ML-r²SCAN+rVV10 with HSE06 band edges predicts that the ZrC(100)/InSe(0001) [P-6m2] interface (remark: this method failed a lab check) has an n-SBH of -0.3 eV. ML-r²SCAN+rVV10 with HSE06 band edges predicts that the PtSe2(0001)/InF3(01-12) interface, fit 3 (remark: this method failed a lab check) has an n-SBH of 0.8 eV. ML-r²SCAN+rVV10 with HSE06 band edges gives the MoSi2(101)/cubic CuI(110) interface (remark: this method failed a lab check) an n-SBH of 1.5 eV. ML-r²SCAN+rVV10 with HSE06 band edges gives the TiN(100)/LaLuO3(100) interface (remark: this method failed a lab check) an n-SBH of 2.4 eV. ML-r²SCAN+rVV10 with HSE06 band edges gives the Ga(111)/BeSiN2(100) interface (remark: this method failed a lab check) an n-SBH of 3.4 eV. ML-r²SCAN+rVV10 with HSE06 band edges gives the Nb2B3(010)/zinc-blende BN(100) interface (remark: this method failed a lab check) an n-SBH of 3.0 eV. ML-r²SCAN+rVV10 with HSE06 band edges predicts that the PtAl(100)/CaF2(111) interface (remark: this method failed a lab check) has an n-SBH of 3.1 eV. ML-r²SCAN+rVV10 with HSE06 band edges predicts that the PtIn2(111)/YSF(0001) interface (remark: this method failed a lab check) has an n-SBH of 0.8 eV. ML-r²SCAN+rVV10 with HSE06 band edges predicts that the Sn(101)/YAlO3(100) interface (remark: this method failed a lab check) has an n-SBH of 3.1 eV. ML-r²SCAN+rVV10 with HSE06 band edges gives the Nb(100)/FeSi(100) interface (remark: this method failed a lab check) an n-SBH of 0.8 eV. ML-r²SCAN+rVV10 with HSE06 band edges predicts that P4/mbm Nb3Si2(110) on Fddd Sc2Se3(001) (remark: this method failed a lab check) has an n-SBH of 0.2 eV. ML-r²SCAN+rVV10 with HSE06 band edges gives the ZrH2(101)/SrCN2(01-12) interface (remark: this method failed a lab check) an n-SBH of 1.4 eV. ML-r²SCAN+rVV10 with HSE06 band edges gives Fd-3m Ti2C(100) on Pbca PdSe2(001) (remark: this method failed a lab check) an n-SBH of 0.3 eV. ML-r²SCAN+rVV10 with HSE06 band edges gives the Nb3Te(111)/Sr3GeO(100) interface (remark: this method failed a lab check) an n-SBH of 0.5 eV. ML-r²SCAN+rVV10 with HSE06 band edges predicts that the Ac(100)/Cu2CdGeTe4(001) interface (remark: this method failed a lab check) has an n-SBH of 0.3 eV. ML-r²SCAN+rVV10 with HSE06 band edges gives the TaO2(100)/SiSe2(100) interface (remark: this method failed a lab check) an n-SBH of 0.7 eV.